Estimates only: a machine-learned model predicted what each named method would give, and no value below is a calculation or measurement. Some random noise has been added.

What does surrogate hybrid DFT (HSE06) give for the binding energy of the complex (positive if bound) for neutral defects of a Co interstitial next to Sc incorporated on the Si sublattice in zinc-blende Si0.5Ge0.5 (ordered alloy phase)? 1.45 eV.
Checked the surrogate DFT (r2SCAN) work of separation for Mg(0001) bonded to anti-rutile-type Ti2N(111) with 1.3e15 atoms/cm² of F in between (remark: not checked against measurements) and got about 0.7 J/m^2.
With the surrogate hybrid DFT (HSE06) functional, the binding energy (neutral defects, isolated defects minus complex) for the Pt–S complex (Pt_i–S_i) in zinc-blende SiGe (an ordered alloy) works out to 1.1 eV.
Evaluating the binding energy (positive if they attract) (between neutral defects) for the As–Cr complex ($\mathrm{As_{Si}}$–$\mathrm{Cr_{Si}}$) in diamond cubic Si (Fd-3m, cubic) with surrogate hybrid DFT (HSE06) gives 1.97 eV.
Next is the Ni interstitial at the interface between NbIr and Si(110) (remark: an idealized interface), where surrogate DFT (r2SCAN) puts the dopant segregation energy (positive if the dopant prefers the semiconductor interior to every interface site) at about -1.52 eV.
